{"compound": "In0.4375Ga0.5625As0.625P0.375/In0.625Ga0.375P on In0.25Al0.75P(001)", "method": "ML-HSE06 + spin-orbit coupling", "remark": "this method failed a lab check", "ΔE_c (second layer relative to the first layer) [eV]": 0.16}
{"compound": "Ge/Zn0.8125Cd0.125Mg0.0625S0.125Se0.875 heterojunction, (001) orientation, at the in-plane lattice constant of GaAs", "method": "ML-HSE06 + spin-orbit coupling", "remark": "this method failed a lab check", "ΔE_c (second layer relative to the first layer) [eV]": -0.01}
{"compound": "In0.6875Al0.3125As/In0.4375Al0.5625As0.875Sb0.125 on InP(001)", "method": "ML-HSE06 + spin-orbit coupling", "remark": "this method failed a lab check", "ΔE_c (second layer relative to the first layer) [eV]": 0.32}
{"compound": "Ge0.3125Si0.6875/Ga0.5625In0.4375P heterojunction, (001) orientation, at the in-plane lattice constant of Si0.5Ge0.5", "method": "ML-HSE06 + spin-orbit coupling", "remark": "this method failed a lab check", "ΔE_c (second layer relative to the first layer) [eV]": 0.44}
{"compound": "Ga0.0625In0.9375P/Ga0.875In0.125As heterojunction, (110) orientation, at the in-plane lattice constant of Ge", "method": "ML-HSE06 + spin-orbit coupling", "remark": "this method failed a lab check", "ΔE_c (second layer relative to the first layer) [eV]": -0.02}
{"compound": "Cd0.375Hg0.625Te/CdTe heterojunction, (001) orientation, at the in-plane lattice constant of Cd0.8125Mg0.1875Te", "method": "ML-HSE06 + spin-orbit coupling", "remark": "this method failed a lab check", "ΔE_c (second layer relative to the first layer) [eV]": 0.76}
{"compound": "In0.1875Ga0.8125As0.5Sb0.5/Al0.8125Ga0.1875As0.625Sb0.375 heterojunction, (001) orientation, at the in-plane lattice constant of GaSb", "method": "ML-HSE06 + spin-orbit coupling", "remark": "this method failed a lab check", "ΔE_c (second layer relative to the first layer) [eV]": 0.60}
{"compound": "Al0.875In0.125P/Ga0.6875Al0.3125As heterojunction, (110) orientation, at the in-plane lattice constant of Ge", "method": "ML-HSE06 + spin-orbit coupling", "remark": "this method failed a lab check", "ΔE_c (second layer relative to the first layer) [eV]": 0.32}
{"compound": "Hg0.3125Zn0.5625Cd0.125S/Ge0.90625Si0.09375 heterojunction, (110) orientation, at the in-plane lattice constant of Ge", "method": "ML-HSE06 + spin-orbit coupling", "remark": "this method failed a lab check", "ΔE_c (second layer relative to the first layer) [eV]": 0.47}
{"compound": "Cd0.3125Hg0.6875Te/Cd0.6875Zn0.3125Te heterojunction, (001) orientation, at the in-plane lattice constant of CdTe", "method": "ML-HSE06 + spin-orbit coupling", "remark": "this method failed a lab check", "ΔE_c (second layer relative to the first layer) [eV]": 0.91}
{"compound": "Ga0.0625Al0.9375As/AlSb0.5As0.5 heterojunction, (001) orientation, at the in-plane lattice constant of In0.375Al0.625As", "method": "ML-HSE06 + spin-orbit coupling", "remark": "this method failed a lab check", "ΔE_c (second layer relative to the first layer) [eV]": 0.23}
{"compound": "Mg0.3125Hg0.6875Te/ZnTe0.25Se0.75 heterojunction, (001) orientation, at the in-plane lattice constant of Zn0.75Cd0.25Se", "method": "ML-HSE06 + spin-orbit coupling", "remark": "this method failed a lab check", "ΔE_c (second layer relative to the first layer) [eV]": 0.67}